Calculated results with some random noise added

## monoclinic HfO₂ (space group P2₁/c, monoclinic), La atom occupying a Hf lattice site next to a N atom occupying an O lattice site
approximate HSE06 results
remark: La_Hf–N_O(0) has rearranged away from the named sites; the host may rearrange around La_Hf–N_O(0)
trap level Et − Ev (0/2−): 2.67 eV

## alpha-Al₂O₃, La atom occupying an Al lattice site next to a La atom occupying an Al lattice site
approximate HSE06 results
trap level Et − Ev (1+/0): 0.43 eV